Surrogate-model predictions

## 4H-SiC (P63mc), S substitutional on C adjacent to a Ga substitutional on C
estimated HSE06 results
remark: shallow levels aren't counted
transition level below conduction band (0/-1): 0.09 eV

## hexagonal La2O3 (P-3m1), interstitial Cr next to interstitial Ni
ML-estimated HSE06 results
remark: shallow levels aren't counted
transition level below conduction band (+5/+4): 3.78 eV

## monoclinic HfO2 (P21/c), C substitutional on O adjacent to a Be substitutional on Hf
ML-estimated HSE06 results
remark: shallow levels aren't counted
transition level below conduction band (0/-4): 1.69 eV

## diamond cubic Si (Fd-3m), Te on Si's site next to interstitial vanadium (V, which isn't a vacancy)
estimated HSE06 results
remark: shallow levels aren't counted
transition level below conduction band (+1/0): 0.09 eV

## monoclinic ZrO2, W substitutional on Zr adjacent to a Mo substitutional on Zr
ML-estimated HSE06 results
remark: shallow levels aren't counted
transition level below conduction band (+2/+1): 2.08 eV